Surrogate-model predictions

With estimated r²SCAN+rVV10, we obtain for Fm-3m Li2Te(110) on F-43m ThNiSn(110) a work of separation of 1.1 J/m². Calculations on HfMo₂(111) (Fd-3m) deposited on HoTl(110) (Pm-3m) with estimated r²SCAN+rVV10 yield a work of separation of 3.4 J/m².